Machine-learning estimates, not calculations

According to ML-predicted DFT (r2SCAN), vacancy-mediated vanadium diffusion on the Nb sublattice in Nb has a migration barrier of 1.07 eV.

According to estimated HSE06, Ru migration by the interstitial mechanism in CdTe (F-43m) (zinc-blende, charge +1) has a migration barrier of 0.72 eV.

According to surrogate HSE06, vacancy-assisted Be on Ga sites (with V_Ga) in the -4 charge state in zinc-blende GaP has an energy barrier for diffusion (excluding formation) of 2.08 eV.

According to ML-predicted r2SCAN, interstitial Nb, q = +3 in La2O3 (P-3m1) (hexagonal) has an activation energy for migration of 1.69 eV.

At the estimated r2SCAN level, interstitial Pd atoms, q = 0 in LiTaO3 (R3c) (rhombohedral) shows a migration enthalpy of 0.64 eV.

According to estimated r2SCAN, Ti interstitial in the +2 charge state in SnO2 (rutile) has a migration barrier of 1.4 eV.

At the ML-r2SCAN level, interstitial Pt in charge state +4 in TiO2 (anatase) shows a hopping barrier for long-range diffusion of 1.81 eV.

At the ML-predicted HSE06 level, interstitial aluminum diffusion in ZrO2 (P21/c) (monoclinic, charge +3) shows a kinetic barrier to long-range diffusion of 2.25 eV.